tetragonal Zr2MnPt in P4/mmm
functional: ML-r2SCAN meta-GGA
plasma frequency: 4.66 eV

orthorhombic DyFeS3 in Pbam
functional: ML-r2SCAN+U and HSE06
static ε_r: 21.9

h-BN monolayer/Ta(100)
functional: ML-r2SCAN+rVV10 with HSE06 band edges
remark: this method failed a lab check
electron injection barrier: 1.68 eV

BiOCl monolayer/Sn(101)
functional: ML-r2SCAN+rVV10 with HSE06 band edges
remark: this method failed a lab check
electron injection barrier: -0.25 eV

amorphous Al0.46Si0.33B0.14Nb0.07O1.198N0.358
functional: ML-r2SCAN+rVV10
remark: a learned potential made the glass
Young's modulus E: 126 GPa

interface between ZrIr2 and AlGaAs2(001)
functional: ML-r2SCAN with HSE06 band edges
remark: this method failed a lab check
electron injection barrier: 0.72 eV

monoclinic C12H10Li2O6 in C2/c
functional: ML-r2SCAN meta-GGA
electron effective mass: 4.3 m_e

face-centered cubic Pt(110)/monoclinic TaON(100)
functional: ML-r2SCAN+rVV10
remark: this method failed a lab check
work of separation W_sep: 1.84 J m⁻²

trigonal Fe2UO6 in P-31m, at a temperature of 300 K
functional: ML-r2SCAN+U
lattice thermal conductivity κ_pure of isotopically pure material: 9.5 W/m-K

monoclinic rubidium niobate (RbNbO3) in Cc
functional: ML-r2SCAN meta-GGA
E_f: -2.72 eV per atom

amorphous As23Ge26S51
functional: ML-r2SCAN+D3
remark: a learned potential made the glass
ΔE_form: -0.15 eV per atom

monoclinic Y4In2O in P2_1/m
functional: ML-r2SCAN meta-GGA
plasma frequency: 1.59 eV

amorphous Hf36Mo25Si21Co18 oxide
functional: ML-r2SCAN meta-GGA
remark: a learned potential made the glass
static relative permittivity ε_r: 11.8

Fm-3m KCl(100) on P4mm BaTiO3(100)
functional: ML-r2SCAN+rVV10
remark: this method failed a lab check
work of separation W_sep: 0.65 J m⁻²

face-centered cubic Au(111)/tetragonal AgInSe2(110) stack
functional: ML-r2SCAN+rVV10 with HSE06 band edges
remark: this method failed a lab check
electron injection barrier: 0.00 eV

triclinic Li3LaSb2 in P-1, at a temperature of 300 K
functional: ML-r2SCAN meta-GGA
lattice thermal conductivity κ_pure of isotopically pure material: 2.28 W/m-K